Values estimated by a neural network.

Calculations on RbIn(PO₄)(OH) (space group No. 96) with ML-DFT (r2SCAN) yield a Debye temperature TD of 385 K.